Crystal; Space group; System; Functional; Remark; Acceptor ionization energy (0/−) [eV]
Al₂Si₄O₁₁; P1̄, No. 2; B-for-Si substitution (B(Si)); ML-r2SCAN+rVV10 with HSE06 band edges; further charges may be stable; 2.0
ordered Mg₀.₂₅Zn₀.₇₅O; Pmn2₁, No. 31; N-for-O substitution (N(O)); ML-DFT-HSE06; further charges may be stable; 1.8
LaGaSe3; P21/m; Fe on Ga's site; ML-r2SCAN+rVV10 with HSE06 band edges; further charges may be stable; 0.8
SrCa2O3; P-3m1; Mg on Ca's site; ML-DFT-HSE06; further charges may be stable; 5.1
AlZnSbTe; R3m, No. 160; Li-for-Zn substitution (Li(Zn)); ML-DD-RSH-CAM; further charges may be stable; 0.0
AlN; P6₃mc, No. 186; Eu-for-Al substitution (Eu(Al)); ML-r2SCAN with HSE06 band edges; further charges may be stable; 3.7
WV₇Ta₇HfO₄₀; Cm, No. 8; Hf self-interstitial (Hfᵢ); ML-r2SCAN with HSE06 band edges; further charges may be stable; 3.6
Ag2Al2SeS3; P21/c; N on S's site; ML-r2SCAN with HSE06 band edges; further charges may be stable; 0.7